{"compound": "CaAl2O4", "space_group": "Pna21", "method": "ML-r²SCAN", "volumetric mass density [g/cc]": 3.02}
{"compound": "Cd3HgSe4", "space_group": "I-42m", "method": "ML-r2SCAN+rVV10", "volumetric mass density [g/cc]": 6.25}